A machine-learned model estimated all of the following values to approximate the stated functional; they are not calculations or measurements. Some random noise has been added.

Surrogate HSE06 | one N atom in an interstitial position and Ca on a host lattice site in adjacent positions in the germanium lattice | association energy (energy released on pairing, with all species neutral) | 1.79 eV
The surrogate HSE06 result for the neutral binding energy (referenced to the two isolated neutral defects, positive if pairing is favoured) of the F_i defect next to a single vanadium atom replacing Ge in SiGe, ordered as zinc blende (the real alloy is random) is about 2.1 eV.
The surrogate HSE06 prediction for the association energy (energy released on pairing, with all species neutral) of Ba on the Ge sublattice as a nearest neighbour of F at a site normally held by Ge in germanium is about 3.1 eV.
For SiGe (F-43m) containing an interstitial Ru atom and Cd on the Ge sublattice as nearest neighbours, the pair dissociation energy (energy needed to split the neutral pair into isolated neutral defects) expected from surrogate HSE06 is about 1.76 eV.
For the defect-defect binding energy of SiGe, ordered as zinc blende (the real alloy is random) containing Ca occupying one Si site and the La-on-Ge substitution as nearest neighbours (remark: all defects neutral), surrogate HSE06 yields 2.2 eV.
The predicted stepwise interstitial binding energy for a single Mg3V defect in germanium with one Mo atom in an interstitial position attached (remark: all defects neutral), using surrogate HSE06, is 2.5 eV.
